Crystal, Space group, Functional, Result
SrCuBiS4, I-4, ML-r2SCAN+rVV10 and r2SCAN, wavenumber of the highest-lying longitudinal polar phonon 349 cm^-1
MnSbO2(AsO4), Pbcn, ML-r2SCAN+U shifted to the HSE06 gap, predicted onset–gap separation (E_onset − E_gap) 0.859 eV